Estimated by a model fitted to DFT

## tetragonal Sn(101)/α2-Ti3Al(0001) stack
ML-predicted r2SCAN+rVV10 results
work of separation: 2.8 J/m2

## tetragonal NbAs(103)/tetragonal V3B2(100) stack
ML-predicted r2SCAN+rVV10 results
work of separation: 3.6 J/m2

## defect chalcopyrite ZnIn2Se4(100)/tetragonal BaHfN2(001) stack
ML-predicted r2SCAN+rVV10 results
work of separation: 0.5 J/m2

## tetragonal WSi2(001)/orthorhombic Te2SO7(010) stack
ML-predicted r2SCAN+rVV10 results
remark: this method failed a lab check: work of separation
work of separation: 0.8 J/m2

## TiAl(101)/N-terminated TaN(0001) (tungsten carbide structure) stack
ML-predicted r2SCAN+rVV10 results
remark: this method has passed no lab check, and failed one on pairs that react
work of separation: 5.6 J/m2

## Pnma PtGe(101) on I-42d CdSiAs2(110)
ML-predicted r2SCAN+rVV10 results
remark: this method failed a lab check: work of separation
work of separation: 1.5 J/m2

## B2 TbMg(111)/tetragonal InGaSb2(001) [zincblende (100)] stack
ML-predicted r2SCAN+rVV10 results
remark: this method failed a lab check: work of separation
work of separation: 2.4 J/m2

## cubic ScPt3(111)/cubic SrTl(111) stack
ML-predicted r2SCAN+rVV10 results
work of separation: 2.7 J/m2